Machine-learning estimates, not calculations

According to ML-estimated r2SCAN+rVV10, cubic AuZn(110) covered by tetragonal Co₂B(101) has a work of interfacial separation of 3 J m⁻².
According to ML-estimated r2SCAN+rVV10, fcc Pt(110) covered by hexagonal FeSn(101̄0) has a work of interfacial separation of 3.8 J m⁻².
According to ML-estimated r2SCAN+rVV10, cubic Xe(111) covered by orthorhombic ScGe(010) (remark: this method failed a lab check: work of separation) has a work of interfacial separation of 0.2 J m⁻².
According to ML-estimated r2SCAN+rVV10, P63/mmc CuScO2(11-20) on P42/mbc PdSe(001) has a work of interfacial separation of 1.1 J m⁻².
According to ML-estimated r2SCAN+rVV10, tetragonal MnPd(110) covered by tetragonal TiGa₃(101) has a work of interfacial separation of 3.1 J m⁻².
At the ML-estimated r2SCAN+rVV10 level, rhombohedral Bi₂GeTe₄(0001) covered by rhombohedral HgIn(011̄2) (remark: this method failed a lab check: work of separation) shows a work of interfacial separation of 0.5 J m⁻².
At the ML-estimated r2SCAN+rVV10 level, Imm2 Cu2SnTe3(121) on P-6m2 WC(11-20) shows a work of interfacial separation of 2.2 J m⁻².
At the ML-estimated r2SCAN+rVV10 level, rhombohedral MoS₂(0001) covered by trigonal CaCd₂As₂(0001) shows a work of interfacial separation of 0.5 J m⁻².